Estimates from a network trained on simulations for known or invented materials (not first-principles results):

La2O2Se(0001) (P-3m1) with a ScPtSb(110) (F-43m) overlayer by ML-r²SCAN+rVV10 with HSE06 band edges => band offset VBM(ScPtSb) − VBM(La2O2Se) 2.2 eV
BaSnO3(100) (Pm-3m) with a ZnS(110) (F-43m) overlayer by ML-r²SCAN+rVV10 with HSE06 band edges => band offset VBM(ZnS) − VBM(BaSnO3) 1.2 eV
ScTaO4(11-1) (P2/c) with a GaP(100) (F-43m) overlayer by ML-r²SCAN+rVV10 with HSE06 band edges => band offset VBM(GaP) − VBM(ScTaO4) 3.7 eV
C2/m Y2Si2O7(010) on P-3m1 Ag2BaS2(0001) by ML-r²SCAN+rVV10 with HSE06 band edges => band offset VBM(Y2Si2O7) − VBM(Ag2BaS2) -1.6 eV
BN(111)B (F-43m) with a ZrS2(0001) (P-3m1) overlayer by ML-r²SCAN+rVV10 with HSE06 band edges => band offset VBM(ZrS2) − VBM(BN) -0.3 eV
ZrO2(001) (P42/nmc) with a Ca2Si(011) (Pnma) overlayer by ML-r²SCAN+rVV10 with HSE06 band edges => band offset VBM(Ca2Si) − VBM(ZrO2) 4.9 eV
Pnma Sb2S3(101) on I-42d CuAlS2(101) by ML-r²SCAN+rVV10 with HSE06 band edges => band offset VBM(Sb2S3) − VBM(CuAlS2) -0.4 eV
AlAsO4(01-12) (P3121) with a CdTe(110) (F-43m) overlayer by ML-r²SCAN+rVV10 with HSE06 band edges => band offset VBM(CdTe) − VBM(AlAsO4) 3.6 eV
Sr3Ti2O7(001) (I4/mmm) with a PbO(100) (Pbcm) overlayer, fit 2 by ML-r²SCAN+rVV10 with HSE06 band edges => band offset VBM(PbO) − VBM(Sr3Ti2O7) -0.4 eV
Si(100) (Fd-3m) with a BN(0001) (P63/mmc) overlayer by ML-r²SCAN+rVV10 with HSE06 band edges => band offset VBM(BN) − VBM(Si) -1.9 eV
Cmcm InPO4(010) on P-3m1 BaMg2As2(0001) by ML-r²SCAN+rVV10 with HSE06 band edges => band offset VBM(InPO4) − VBM(BaMg2As2) -3.3 eV
BaAu2O4(112) (I41/a) with a MgTe2(110) (Pa-3) overlayer by ML-r²SCAN+rVV10 with HSE06 band edges => band offset VBM(MgTe2) − VBM(BaAu2O4) 1.3 eV
Mg2SiO4(100) (Pnma) with a Sr2ZnN2(001) (I4/mmm) overlayer by ML-r²SCAN+rVV10 with HSE06 band edges => band offset VBM(Sr2ZnN2) − VBM(Mg2SiO4) 3.8 eV
Pm-3m SrTiO3(100) on F-43m HfPdSn(100) by ML-r²SCAN+rVV10 with HSE06 band edges => band offset VBM(SrTiO3) − VBM(HfPdSn) -3.0 eV
Fm-3m Be2C(111) on P6322 BaAl2O4(0001), fit 2 by ML-r²SCAN+rVV10 with HSE06 band edges => band offset VBM(Be2C) − VBM(BaAl2O4) 4.4 eV
NaInSe2(10-14) (R-3m) with a ZrSe3(001) (P21/m) overlayer by ML-r²SCAN+rVV10 with HSE06 band edges => band offset VBM(ZrSe3) − VBM(NaInSe2) -0.3 eV
BP(110) (F-43m) with a Li2AgSb(110) (F-43m) overlayer by ML-r²SCAN+rVV10 with HSE06 band edges => band offset VBM(Li2AgSb) − VBM(BP) 1.0 eV
P63/mmc Sc2O2S(0001) on R3m Sb2TeSe2(0001) by ML-r²SCAN+rVV10 with HSE06 band edges => band offset VBM(Sc2O2S) − VBM(Sb2TeSe2) -0.8 eV
Fm-3m K2SnCl6(110) on F-43m BN(110) by ML-r²SCAN+rVV10 with HSE06 band edges => band offset VBM(K2SnCl6) − VBM(BN) -1.0 eV
Pbcn Rh2O3(100) on Pbcn MgNb2O6(100) by ML-r²SCAN+rVV10 with HSE06 band edges => band offset VBM(Rh2O3) − VBM(MgNb2O6) 2.5 eV
MoTe2(0001) (P63/mmc) with a BiVO4(010) (Pbcn) overlayer by ML-r²SCAN+rVV10 with HSE06 band edges => band offset VBM(BiVO4) − VBM(MoTe2) -2.7 eV
Sr2TiO4(110) (I4/mmm) with a SrCaGe(100) (Pnma) overlayer by ML-r²SCAN+rVV10 with HSE06 band edges => band offset VBM(SrCaGe) − VBM(Sr2TiO4) 3.4 eV
Pb2O3(10-2) (P21/c) with a ThOS(001) (P4/nmm) overlayer by ML-r²SCAN+rVV10 with HSE06 band edges => band offset VBM(ThOS) − VBM(Pb2O3) 0.5 eV
P-3m1 HfS2(0001) on Pnma Ca2Si(001) by ML-r²SCAN+rVV10 with HSE06 band edges => band offset VBM(HfS2) − VBM(Ca2Si) -1.4 eV